At the ML-HSE level, Eu4 F1 O18 Os6 in I23, #197 shows a predicted band gap Eg of 0.0 eV.
According to ML-HSE, C15H10Br2N2O2 in P-1, #2 has a predicted band gap Eg of 3.3 eV.